{"compound": "Zn2CoF6", "space_group": "P42/mnm, No. 136", "method": "ML-DFT-r2SCAN", "VB1–VB2 splitting [eV]": 0.004}
{"compound": "ThIrSb", "space_group": "F-43m, No. 216", "method": "ML-r2SCAN+rVV10", "VB1–VB2 splitting [eV]": 0.000}
{"compound": "C5H18B9N", "space_group": "R-3, No. 148", "method": "ML-DFT-r2SCAN", "VB1–VB2 splitting [eV]": 0.003}
{"compound": "SiSnO3", "space_group": "I4/m, No. 87", "method": "ML-r2SCAN+rVV10", "VB1–VB2 splitting [eV]": 0.380}
{"compound": "K2Rb3Ge10N15", "space_group": "P1, No. 1", "method": "ML-DFT-r2SCAN", "VB1–VB2 splitting [eV]": 0.029}
{"compound": "KGa", "space_group": "I41/acd, No. 142", "method": "ML-DFT-r2SCAN", "VB1–VB2 splitting [eV]": 0.137}
{"compound": "Sr3Si2O7", "space_group": "I4/mmm", "method": "ML-DFT-r2SCAN", "VB1–VB2 splitting [eV]": 0.004}
{"compound": "Al3AgAs4Se6N2", "space_group": "P-4m2, No. 115", "method": "ML-DFT-r2SCAN", "VB1–VB2 splitting [eV]": 0.010}
{"compound": "BaRaGa4Te4Se4", "space_group": "P2221, No. 17", "method": "ML-r2SCAN+rVV10", "VB1–VB2 splitting [eV]": 0.032}
{"compound": "H2PtO3", "space_group": "I-42m", "method": "ML-DFT-r2SCAN", "VB1–VB2 splitting [eV]": 0.235}
{"compound": "Mg6N2Te3", "space_group": "I4/mmm, No. 139", "method": "ML-r2SCAN+rVV10", "VB1–VB2 splitting [eV]": 0.002}
{"compound": "In3Co(CN)6", "space_group": "P-31m, No. 162", "method": "ML-DFT-r2SCAN", "VB1–VB2 splitting [eV]": 0.038}
{"compound": "BaCaAsBr", "space_group": "R3m, No. 160", "method": "ML-r2SCAN+rVV10", "VB1–VB2 splitting [eV]": 0.002}
{"compound": "LiSbF6", "space_group": "P42/mcm", "method": "ML-DFT-r2SCAN", "VB1–VB2 splitting [eV]": 0.001}
{"compound": "BaBi2S4", "space_group": "R-3m, No. 166", "method": "ML-r2SCAN+rVV10", "VB1–VB2 splitting [eV]": 0.563}
{"compound": "Sr3P2S8", "space_group": "P-3m1, No. 164", "method": "ML-DFT-r2SCAN", "VB1–VB2 splitting [eV]": 0.298}
{"compound": "Tl3CaCd2F9", "space_group": "P-3m1, No. 164", "method": "ML-DFT-r2SCAN", "VB1–VB2 splitting [eV]": 0.001}
{"compound": "Fe16H24CoCl2O8", "space_group": "P-1, No. 2", "method": "ML-r2SCAN+rVV10", "VB1–VB2 splitting [eV]": 0.026}
{"compound": "LiSnF5", "space_group": "C2/c, No. 15", "method": "ML-DFT-r2SCAN", "VB1–VB2 splitting [eV]": 0.012}
{"compound": "Li6Ac2Bi2S2Cl2O15", "space_group": "P-1, No. 2", "method": "ML-DFT-r2SCAN", "VB1–VB2 splitting [eV]": 0.110}
{"compound": "MoSCl", "space_group": "F-43m, No. 216", "method": "ML-DFT-r2SCAN", "VB1–VB2 splitting [eV]": 0.000}
{"compound": "K5LiO2Se", "space_group": "P4/mmm, No. 123", "method": "ML-r2SCAN+rVV10", "VB1–VB2 splitting [eV]": 0.000}
{"compound": "RbBa2NbO5", "space_group": "Immm", "method": "ML-DFT-r2SCAN", "VB1–VB2 splitting [eV]": 0.038}
{"compound": "NbS3", "space_group": "P-1", "method": "ML-r2SCAN+rVV10", "VB1–VB2 splitting [eV]": 0.369}
{"compound": "AsCu3S3", "space_group": "P-31m, No. 162", "method": "ML-DFT-r2SCAN", "VB1–VB2 splitting [eV]": 0.074}
{"compound": "SmOI", "space_group": "P4/nmm, No. 129", "method": "ML-r2SCAN+rVV10", "VB1–VB2 splitting [eV]": 0.005}
{"compound": "C6H10N20O6", "space_group": "P-1, No. 2", "method": "ML-r2SCAN+rVV10", "VB1–VB2 splitting [eV]": 0.166}
{"compound": "Zn2HfGeO6", "space_group": "P-1, No. 2", "method": "ML-DFT-r2SCAN", "VB1–VB2 splitting [eV]": 0.024}
{"compound": "MgYAuTe2S", "space_group": "Cmcm, No. 63", "method": "ML-r2SCAN+rVV10", "VB1–VB2 splitting [eV]": 0.048}
{"compound": "Sn3Se2S2", "space_group": "C2/m", "method": "ML-r2SCAN+rVV10", "VB1–VB2 splitting [eV]": 0.481}
{"compound": "Mg2Zr2Al5N9", "space_group": "Pc, No. 7", "method": "ML-DFT-r2SCAN", "VB1–VB2 splitting [eV]": 0.018}
{"compound": "Sr2Mg(AsO4)2", "space_group": "R-3m", "method": "ML-DFT-r2SCAN", "VB1–VB2 splitting [eV]": 0.005}